| compound | space group | method | imaginary part of the dielectric constant due to interband transitions at 3 eV |
|---|---|---|---|
| Ca1 Co1 Ir5 P2 Sn3 | I$\bar{4}$m2, #119 | ML-DFT (r2SCAN) | 14 |